Estimates for ideal, clean interfaces

Compound & Theory & Remark & Ideal work of separation (W$_{sep}$) [J/m2] \\
\hline
tetragonal NbTe$_4$(100)/monoclinic HgCdO$_2$(100) stack & estimated r²SCAN+rVV10 & this method failed a lab check: work of separation & 0.52 \\